non-crystalline Si0.78Ca0.22O1.78; ML-r2SCAN meta-GGA (remark: a learned potential made the glass); static relative permittivity: 5.77